Surrogate-model predictions (not calculations):

Within ML-r²SCAN+rVV10, tetragonal Al6Ga2Li2Na2W7 (space group No. 139) is found to have an E_form of -0.14 eV per atom.